Estimated by a model fitted to DFT

formula, case, method, result
monoclinic HfO2, C on the Hf sublattice immediately neighbouring the Co_i defect, ML-estimated HSE06, binding energy (positive if they attract) (between neutral defects) 2.24 eV
silicon, complex formed by the beryllium interstitial and the vanadium interstitial, surrogate HSE06, E_b for Be_i× + vanadium_i• ⇌ (Be_i-vanadium_i)• (positive = bound) 1.14 eV
4H-SiC, O_C-Na_i complex, surrogate HSE06, "energy lowering upon pairing, O_C(+1) + Na_i(+1) → O_C–Na_i(+2) 0.03 eV"